Machine-learning estimates, not calculations

## cubic yttrium monoselenide (100)/tetragonal molybdenum disilicide (001)
estimated r2SCAN+rVV10 results
work of separation: 1.88 J m-2

## α-CaF₂(111)/cubic zinc selenide (111)B
estimated r2SCAN+rVV10 results
work of separation: 0.59 J m-2

## FeB-type titanium monoboride (101)/cubic barium stannate (100)
estimated r2SCAN+rVV10 results
remark: this method failed a lab check: work of separation
work of separation: 3.63 J m-2

## hexagonal YCu₅(101̄0)/monoclinic Cu₆Sn₅(110)
estimated r2SCAN+rVV10 results
work of separation: 2.7 J m-2

## CuZn(110)–molybdenum monocarbide (101̄1) interface
estimated r2SCAN+rVV10 results
remark: this method has passed no lab check, and failed one on pairs that react
work of separation: 2.88 J m-2

## P63/mmc Hf(0001) on P63/mmc ZrNi3(10-11)
estimated r2SCAN+rVV10 results
work of separation: 5.21 J m-2

## WC-type zirconium monotelluride (112̄0)/tetragonal tin dioxide (100)
estimated r2SCAN+rVV10 results
remark: this method failed a lab check: work of separation
work of separation: 2.58 J m-2

## Pnnm CuSe2(010) on I4/mcm Zr2Ni(211)
estimated r2SCAN+rVV10 results
work of separation: 4.18 J m-2